compound	symmetry	case	theory	remark	result
interface of β-AlₓIn₁₋ₓGaO₃ (x = 0.75) with β-(AlₓGa₁₋ₓ)₂O₃ (x = 0.375) grown on β-Al₀.₇₅Ga₁.₂₅O₃(001)	-	-	an ML model of a dielectric-dependent hybrid + spin-orbit coupling	this method failed a lab check	valence band offset (β-Al₀.₇₅In₀.₂₅GaO₃ relative to β-Al₀.₇₅Ga₁.₂₅O₃) 0.1 eV
Cr₂O₈Zr	P3̄m1	Al_Zr	ML-HSE06	further charges may be stable	acceptor level (0/1−) above Ev 0.9 eV
aluminum phosphide (100) (F4̄3m) deposited on lanthanum copper oxysulfide (001) (P4/nmm)	-	-	ML-r2SCAN+rVV10 with HSE06 band edges	-	valence band offset (AlP relative to LaCuOS) -0.2 eV
Ga₄LaPd₂Y	Amm2	-	ML-r2SCAN	-	E_f -0.8 eV/atom
Bi₂Ca₂Se₅	P3̄m1	Nb_Se, growth conditions giving the lowest defect formation energy	ML-r2SCAN+rVV10 with HSE06 band edges	further charges may be stable	formation energy with the Fermi level at midgap 3.2 eV
amorphous Si–Ti–Mg–O (28.3 at.% Si, 3.4 at.% Ti, 2.4 at.% Mg and 65.9 at.% O)	-	-	ML-r2SCAN	a learned potential made the glass	estimated band gap including tail states 3.3 eV
film of sodium (110) (Im3̄m) on tin dioxide (101) (P4₂/mnm)	-	-	ML-r2SCAN+rVV10	this method failed a lab check	interface separation energy 1.9 J/m²
Bi₃Ca₇O₂	I4/mmm	-	ML-r2SCAN+rVV10	-	bulk modulus 51 GPa
Al3GeCN3	Pm	(010) surface	ML-r2SCAN	-	ionisation energy 5.2 eV
Al₂CaIrPt	P4/nmm	-	ML-r2SCAN	-	plasma energy ħω_p 4.4 eV
yttrium oxyfluoride (0001) (rhombohedral oxyfluoride type)/yttrium (0001) interface	-	-	ML-r2SCAN+rVV10 with HSE06 band edges	-	electron injection barrier 1.4 eV
CaCuSe₂TeY	Cmcm	Sr_Ca	ML-r2SCAN+rVV10 with HSE06 band edges	further charges may be stable	donor level (1+/0) above Ev 0.0 eV
interface of potassium tantalate with Ba₀.₅Ca₀.₅Hf₀.₇₅Ge₀.₂₅O₃ grown on LaGa₀.₂₅Sc₀.₇₅O₃(001)	-	-	an ML model of a dielectric-dependent hybrid + spin-orbit coupling	this method failed a lab check	valence band offset (KTaO₃ relative to Ba₀.₅Ca₀.₅Hf₀.₇₅Ge₀.₂₅O₃) 0.2 eV
CdGa₄Sb₄Se	R3m	C_Sb, growth conditions giving the lowest defect formation energy	ML-r2SCAN+rVV10 with HSE06 band edges	further charges may be stable	formation energy with the Fermi level at midgap 1.8 eV
BaCu on amorphous HfO2	-	-	ML-r2SCAN	a learned potential made the glass	unrelaxed work of adhesion 2.2 J/m²
H₂K₃O₆U	Pccn	-	ML-r2SCAN	-	mh* 6 m0